Crystal & Symmetry & Case & Theory & Remark & Result \\
\hline
Al4N3P & P-43m & (100) surface & an ML model of the study of adsorption in HSE06+D4 (starting from r2SCAN+rVV10's structures) & - & E$_{ads}$(S) from HSE06+D4 -1.9 eV \\
Y(OH)$_{3}$ & No. 176 & - & ML-HSE06 hybrid DFT & - & clamped-ion dielectric permittivity ε(∞) 3.0 \\
LaCuO$_{2}$(O$_{2}$) & No. 2 & (14$\bar{1}$) surface & ML-r2SCAN meta-GGA & - & specific surface energy 0.6 J/m^2 \\
Zn2GeSiP4 & I-4 & Li on Zn's site & ML-HSE06 hybrid DFT & further charges may be stable & acceptor ionization energy (−/0) 0.0 eV \\
Ba$_{3}$HfF$_{10}$ & No. 63 & Si$_{Hf}$ defect & ML-r2SCAN with HSE06 band edges & further charges may be stable & acceptor ionization energy (−/0) 7.5 eV \\
Sr2Zr4Al2IrPt2 & P4/mcc & - & ML-r2SCAN meta-GGA & - & ΔE$_{f}$ -0.7 eV atom⁻¹ \\
Ti$_{8}$ZnSb$_{2}$ & No. 12 & (100) surface & ML-r2SCAN meta-GGA & - & r2SCAN-calculated adsorption energy E$_{ads}$ for H$_{2}$O -1.1 eV \\
Ca$_{4}$P$_{6}$N$_{12}$O & No. 1 & at 300 K & ML-r2SCAN meta-GGA & - & isotopically pure lattice thermal conductivity 4 W m-1 K-1 \\
amorphous Si74Sc13La13 oxynitride with 27% N & - & - & ML-r2SCAN meta-GGA & a learned potential made the glass & predicted E$_{g}$ (with band tails) 3.3 eV \\
B$_{2}$SbP & No. 122 & - & ML-r2SCAN meta-GGA & - & hole effective mass 0.30 m_0 \\
melt-quenched amorphous Mg–P–K–O (29.2 at.% Mg, 10 at.% P, 4.4 at.% K and 56.4 at.% O) & - & - & ML-r2SCAN with HSE06's shift & a learned potential made the glass; this method failed a lab check & predicted Tauc band gap 5.4 eV \\
melt-quenched amorphous GeSiSe (atomic ratio Ge:Si:Se = 38:54:8) & - & - & ML-r2SCAN+D3 & a learned potential made the glass & predicted E$_{gap}$ (excl. tail states) 1.6 eV \\